Estimates, from a fitted model

For each compound: ML-estimated volume per atom [Å^3]; ML-estimated polycrystalline bulk modulus [GPa]; ML-estimated melting point [K]; ML-estimated shear modulus [GPa]
Cl3 H1 O4 Se1: 18.36 9.5 248 5.6
InBCl4: 27.4 10.2 345 4.11
B1 Be2 Cs1 F2 S3: 19.39 27.2 1064 18.9
Ti16H14Co3O12: 8.72 157 1560 79
C6 O6 Ru1 Ti18 W3 Zn6: 12.62 185 1941 102
BiI0.8OBr0.2: 23.7 38.9 912 20.1
Tb-Be compound TbBe13: 9.63 115 1915 123
Cl1 Ir2 Nd3 O8: 13.66 140 1772 50.1
H4 N2 Nd1 O7 Si6: 13.18 40.2 1012 28.7
Ag2Hg2Mo3O12 (silver mercury molybdenum oxide): 14.17 64 922 18.8
ZrCrN1.9O0.1: 10.71 221 2243 121
Ga3 H16 Na3 Si2: 12.23 15.4 457 9.8
H7 N3 O3 S3 Si3 Sr1: 13.69 27.7 830 16.6
F7 N3 Sn1: 17.50 9.3 279 6.0
Zr5B6 (zirconium boride): 12.65 188 2608 155
In2 O13 Te5: 14.64 49.4 1127 29.0
Al-Tb compound Al13Tb: 17.84 79 1065 42.0
Sm2Ti2CuMo2O14: 13.11 104 1595 44.9
Cl12 H26 Pb4 S15: 17.61 14.3 404 6.1
CdCeLu2S6 (cadmium cerium lutetium sulfide): 23.4 72 1672 28.7
Ba2 Na2 P12 S40 Zn7: 23.4 24.3 888 12.6
Ba1 I1 O2 Sb1: 24.3 35.1 1209 17.4
Cl1 H18 Na1 Ni4 O16 S1: 8.94 42.5 737 22.6
Cs1 P2 Pr1 S6: 25.8 24.4 1146 12.7